{"compound": "NbB/InP(001) interface", "method": "ML-r2SCAN with HSE06 band edges", "remark": "this method failed a lab check", "Schottky barrier to the conduction band [eV]": 0.41}
{"compound": "Ni₃Si/O-terminated diamond(001) interface", "method": "ML-r2SCAN with HSE06 band edges", "remark": "this method failed a lab check", "Schottky barrier to the conduction band [eV]": 3.31}
{"compound": "CuSbTe₂", "space_group": "Pnma", "system": "antisite Sb on the Cu sublattice", "method": "ML-HSE06", "remark": "further charges may be stable", "ε(1+/0) − Ev [eV]": 0.74}
{"compound": "Nb₅O₇", "space_group": "P4/mmm", "method": "ML-PBEsol", "incompressibility [GPa]": 237}